Formula; Space group; Method; Formation energy [eV atom⁻¹]
FeRuSc2Te6; #7; ML-r²SCAN+rVV10; -0.73